Estimated by a model fitted to DFT

formula, functional, remark, W_sep [J m⁻²]
I41/amd LuPO4(110) on P63/mmc MoSe2(0001), surrogate r2SCAN+rVV10, -, 0.32
rhombohedral GeTe(11-20) with a Ta2Se(001) overlayer, surrogate r2SCAN+rVV10, this method failed a lab check: work of separation, 0.42
InGaSb2(100) [zincblende (110)] with a Pt5Se4(001) overlayer, surrogate r2SCAN+rVV10, this method failed a lab check: work of separation, 1.01
MgMoN2(0001) with a hexagonal CuAlO2(11-20) overlayer, surrogate r2SCAN+rVV10, -, 2.03
ZrMo2O8(20-1) with a SrUO4(01-12) overlayer, surrogate r2SCAN+rVV10, -, 1.25
I4/mmm KAgO(110) on R3m Sb2TeSe2(0001), surrogate r2SCAN+rVV10, -, 0.34
SrGa4(103) with an Ag(110) overlayer, surrogate r2SCAN+rVV10, -, 1.67
Ni(001) bonded to SrHfO3(001), surrogate r2SCAN+rVV10, this method failed a lab check: a work of adhesion's change between two substrates, 1.78
I4/mmm KAgO(101) on Pnna SnWO4(010), surrogate r2SCAN+rVV10, -, 0.84
NaI(110) with a HoTl(111) overlayer, surrogate r2SCAN+rVV10, this method failed a lab check: work of separation, 0.57
Ag2SO4(001) with a Zr3AlN(001) overlayer, surrogate r2SCAN+rVV10, this method failed a lab check: work of separation, 2.5
ScPd3(110) with a SrRuO3(100) overlayer, surrogate r2SCAN+rVV10, -, 2.91
Fm-3m LiF(100) on Pa-3 MgSe2(100), surrogate r2SCAN+rVV10, -, 0.29
Cu3NbS4(110) with a hexagonal GaN(11-20) overlayer, surrogate r2SCAN+rVV10, -, 0.86
BaZnF4(010) with an Ag2SO4(011) overlayer, surrogate r2SCAN+rVV10, -, 0.66
AlO2H(100) with a LiBr(110) overlayer, surrogate r2SCAN+rVV10, -, 0.24
Sc(0001) bonded to TaN-terminated ε-TaN-type TaN(11−21), surrogate r2SCAN+rVV10, "this method has passed no lab check, and failed one on pairs that react", 3.82
MoO3(100) with a V2AlC(0001) overlayer, surrogate r2SCAN+rVV10, this method failed a lab check: work of separation, 3.29
Cs2TeCl6(110) with a NiSi(111) overlayer, surrogate r2SCAN+rVV10, this method failed a lab check: work of separation, 0.75
ZrH2(101) with a MgPd(111) overlayer, surrogate r2SCAN+rVV10, -, 2.26
CuPd(110) bonded to Hf-terminated SrHfO3(010), surrogate r2SCAN+rVV10, this method failed a lab check: a work of adhesion's change between two substrates, 1.39
MgGeN2(100) with a K2Se3(110) overlayer, surrogate r2SCAN+rVV10, -, 0.66
P4/mmm Ba2Nb5O9(001) on Pnma TiB(001), surrogate r2SCAN+rVV10, -, 3.46
Mg2Sn(111) with an Ir(111) overlayer, surrogate r2SCAN+rVV10, this method failed a lab check: work of separation, 2.74
Fm-3m Ir(111) on P63/mmc TiSe(10-10), surrogate r2SCAN+rVV10, -, 3.11
MgAl2O4(100) with a Mg(10-11) overlayer, surrogate r2SCAN+rVV10, this method failed a lab check: work of separation, 1.87
Pnma Fe3C(010) on Pnma Ca2SiO4(100), surrogate r2SCAN+rVV10, this method failed a lab check: work of separation, 0.98
Ba2TiSi2O8(100) with a NaNO3(0001) overlayer, surrogate r2SCAN+rVV10, -, 0.79
BP(110) with a Lu2Si2O7(110) overlayer, surrogate r2SCAN+rVV10, -, 0.78
LiNbO2(0001) with a HgCdO2(11-1) overlayer, surrogate r2SCAN+rVV10, -, 1.13
SrTl(100) with a MoP(0001) overlayer, surrogate r2SCAN+rVV10, -, 2.81
Li3P(10-10) with a NdGa2(10-11) overlayer, surrogate r2SCAN+rVV10, this method failed a lab check: work of separation, 1.1